{"formula": "CrInCoTe6", "sg": "Amm2", "xc": "ML-r2SCAN meta-GGA", "shear modulus [GPa]": 13.6}